Approximate values from a learned model for real and hypothetical materials:

With ML-r²SCAN+rVV10 with HSE06 band edges, we obtain for the Sn_{As} defect in As4Sr3 (space group No. 43) (remark: further charges may be stable) a (0/+) thermodynamic transition level above the valence band edge of 0.18 eV.
Calculations on Br on Se's site in ScSiSe3 (space group R-3) with ML-r²SCAN+rVV10 with HSE06 band edges (remark: further charges may be stable) yield a (0/+) thermodynamic transition level above the valence band edge of 1.92 eV.
Calculations on the Fe_{Zn} defect in ordered ZnSe0.2S0.8 (space group No. 119) with ML-HSE06 hybrid DFT (remark: further charges may be stable) yield a (0/+) thermodynamic transition level above the valence band edge of 0.55 eV.
With ML-r²SCAN with HSE06 band edges, we obtain for Ca on Sr's site in SrCa2S3 (space group P-3m1) (remark: further charges may be stable) a (0/+) thermodynamic transition level above the valence band edge of 0.01 eV.